Formula & Functional & Remark & n-type Schottky barrier [eV] \\
\hline
Ni2Si/GaN (10-10) interface & ML-r2SCAN with HSE06 band edges & this method failed a lab check & 0.95 \\
TiSi/SiGe (110) interface & ML-r2SCAN with HSE06 band edges & this method failed a lab check & 0.61 \\
BaSi6/Ga2AsSb (110) interface & ML-r2SCAN with HSE06 band edges & this method failed a lab check & 0.14 \\
Ca5Ge3/H-terminated diamond (110) interface & ML-r2SCAN with HSE06 band edges & this method failed a lab check & 4.00 \\
FeAl/c-BN (001) interface & ML-r2SCAN with HSE06 band edges & this method failed a lab check & 2.91 \\
Ag3Sn/GaN (000-1) interface & ML-r2SCAN with HSE06 band edges & this method failed a lab check & 1.96 \\
ZrZn/AlGaAs2 (001) interface & ML-r2SCAN with HSE06 band edges & this method failed a lab check & 0.76 \\
Pd2Ga/Ge (100) interface & ML-r2SCAN with HSE06 band edges & this method failed a lab check & 0.62 \\
LaPd5/4H-SiC (0001) interface & ML-r2SCAN with HSE06 band edges & this method failed a lab check & 1.44 \\
ZrCu5/Si (110) interface, with As segregated at the interface & ML-r2SCAN with HSE06 band edges & this method failed a lab check & 0.28 \\
MgEr/AlGaN2 (0001) interface & ML-r2SCAN with HSE06 band edges & this method failed a lab check; 4f levels left out & 1.01 \\
VIr/β-Ga2O3 (-201) interface & ML-r2SCAN with HSE06 band edges & this method failed a lab check & 0.03 \\
NiSb2/AlN (10-10) interface & ML-r2SCAN with HSE06 band edges & this method failed a lab check & 2.78 \\
TiNi2Ga/α-Ga2O3 (0001) interface & ML-r2SCAN with HSE06 band edges & this method failed a lab check & 0.27 \\
Ti/BAs (110) interface & ML-r2SCAN with HSE06 band edges & this method failed a lab check & 1.17 \\
MgB2/SiGe (100) interface & ML-r2SCAN with HSE06 band edges & this method failed a lab check & 0.56 \\
WGe2/3C-SiC (110) interface & ML-r2SCAN with HSE06 band edges & this method failed a lab check & 0.54 \\
Ta5As4/Si (100) interface & ML-r2SCAN with HSE06 band edges & this method failed a lab check & 0.51 \\
ReB2 on AlN(000-1) & ML-r2SCAN with HSE06 band edges & this method failed a lab check & 2.29 \\
Pt2Ge/β-Ga2O3 (001) interface & ML-r2SCAN with HSE06 band edges & this method failed a lab check & 1.12 \\
Lu5Si3/Si (111) interface, with Te segregated at the interface & ML-r2SCAN with HSE06 band edges & this method failed a lab check & 0.24 \\
Ga/3C-SiC (100) interface & ML-r2SCAN with HSE06 band edges & this method failed a lab check & 0.48 \\
TiRu/6H-SiC (0001) interface & ML-r2SCAN with HSE06 band edges & this method failed a lab check & 1.09 \\
AuCu3/InP (110) interface & ML-r2SCAN with HSE06 band edges & this method failed a lab check & 0.40 \\
Ta2AlC on 6H-SiC(000-1) & ML-r2SCAN with HSE06 band edges & this method failed a lab check & 0.14 \\
NiGa/AlGaN2 (000-1) interface & ML-r2SCAN with HSE06 band edges & this method failed a lab check & 1.77 \\
Ni2Si/InAs (110) interface & ML-r2SCAN with HSE06 band edges & this method failed a lab check & -0.52 \\
NbNi3/AlP (001) interface & ML-r2SCAN with HSE06 band edges & this method failed a lab check & 0.74 \\
LaSi/CdS (0001) interface & ML-r2SCAN with HSE06 band edges & this method failed a lab check & -0.46 \\
ScGe on ZnO(0001) & ML-r2SCAN with HSE06 band edges & this method failed a lab check & -0.54 \\
Cu2As/Cd2SeTe (110) interface & ML-r2SCAN with HSE06 band edges & this method failed a lab check & 0.05 \\
ScIn3/InGaAs2 (001) interface & ML-r2SCAN with HSE06 band edges & this method failed a lab check & -0.40 \\